These calculated values have been blurred a little, so none is exact.

The approximate r²SCAN prediction for the upper bound on the migration barrier (in all three dimensions) of Ni_i migration in rhombohedral LiTaO3 (R3c, #161, q=0) is about 1.32 eV.
The short answer is that the approximate r²SCAN upper bound on the migration barrier (in all three dimensions) for Cr_i migration in α-quartz SiO2 (P3221, #154, q=+2, unpaired electrons: 4) is 1.36 eV.
Checked the approximate r²SCAN upper bound on the migration barrier (in all three dimensions) for N_i migration in ordered ferroelectric HfZrO4 (Pc, #7, q=+3) and got 0.58 eV.
The short answer is that the approximate r²SCAN upper bound on the migration barrier (within the (1 0 0) plane) for Zr_i migration in θ-Al2O3 (C2/m, #12, q=+4) (remark: r2SCAN's barrier changed by +0.51 eV from the smaller supercell to the larger, so it may not be converged in the cell's size; In r2SCAN a form with the displaced host atom further from the guest, or the host further rearranged, lies up to 0.3 eV below the lowest compact form) is 2.9 eV.
Next is Li_i migration in rutile GeO2 (P42/mnm, #136, q=+1), where approximate r²SCAN puts the upper bound on the migration barrier (in all three dimensions) at 2.2 eV.
In the case of Fe migration by the interstitial mechanism in InGaZnO4 (P2/m, ordered crystalline, charge +2, unpaired electrons: 4), the upper bound on the migration barrier (within the (0 0 1) plane) from approximate r²SCAN is about 0.63 eV.
The entry for Ge migration by the interstitial mechanism in Al2O3 (C2/m, θ-phase, charge +4) (remark: In r2SCAN a form with the displaced host atom further from the guest, or the host further rearranged, lies up to 0.2 eV below the lowest compact form) records the approximate r²SCAN upper bound on the migration barrier (in all three dimensions) as 2.6 eV.
Within approximate r²SCAN, the upper bound on the migration barrier (in all three dimensions) for Zn_i migration in 4H-SiC (P63mc, #186, q=0) comes to 1.51 eV.
For reference, the approximate r²SCAN upper bound on the migration barrier (in all three dimensions) for Mn migration by the interstitial mechanism in HfZrO4 (Pc, ordered ferroelectric, charge 0, unpaired electrons: 1) (remark: If the spin changes on the way, to 3 unpaired electrons, the barrier in r2SCAN could be as low as 1.76 eV; If the spin changes on the way, to 3 unpaired electrons, the barrier in HSE06 could be as low as 1.50 eV) is about 3.3 eV.
The predicted upper bound on the migration barrier (in all three dimensions) for migration of the Y_Sc–V_Sc pair in bixbyite Sc2O3 (Ia-3, #206, q=-3), using approximate r²SCAN, is about 2.83 eV.
Modelling Al_i migration in orthorhombic Si2N2O (Cmc21, #36, q=+3) with approximate r²SCAN, one finds that the upper bound on the migration barrier (within the (1 0 0) plane) is 3.6 eV.
Our approximate r²SCAN estimate of the upper bound on the migration barrier (in all three dimensions) for Mo_i migration in wurtzite ZnO (P63mc, #186, q=+3, unpaired electrons: 3) (remark: In r2SCAN a form with the displaced host atom further from the guest, or the host further rearranged, lies up to 0.2 eV below the lowest compact form) is about 1.3 eV.
If approximate r²SCAN is used for Y migration by the vacancy mechanism in GeO2 (P42/mnm, rutile, on Ge's site, paired with a vacancy of Ge, charge -5) (remark: The guest and the vacancy have formal charges of one sign, so they may repel, and be kept together only by the definition), the resulting upper bound on the migration barrier (in all three dimensions) is 3.1 eV.
For the upper bound on the migration barrier (in all three dimensions) of Al migration by the interstitial mechanism in LiTaO3 (R3c, rhombohedral, charge +3), approximate r²SCAN yields about 2.63 eV.
This section concerns Ar migration by the interstitial mechanism in SrTiO3 (I4/mcm, tetragonal, charge 0), whose upper bound on the migration barrier (in all three dimensions) in approximate r²SCAN is about 1.23 eV.
For a system consisting of He_i migration in monoclinic HfO2 (P21/c, #14, q=0), the approximate r²SCAN upper bound on the migration barrier (in all three dimensions) is about 2.94 eV.
